Machine-learning estimates, not calculations

According to ML-predicted r2SCAN, Mo in interstitial configuration in the +2 charge state in CaF2 (fluorite-type) has a migration enthalpy of 2 eV.

At the ML-r2SCAN level, P migration by the interstitial mechanism in BeO (P63mc) (wurtzite, charge -1) shows an energy barrier for diffusion (excluding formation) of 1.59 eV.

According to estimated HSE06, C in interstitial configuration carrying total charge -2 in MgO (Fm-3m) (rock-salt) has a hopping barrier for long-range diffusion of 2.19 eV.

According to ML-predicted r2SCAN, the Y_Co–V_Co complex in CoSi2 (Fm-3m) (fluorite-type) has a migration barrier of 2.79 eV.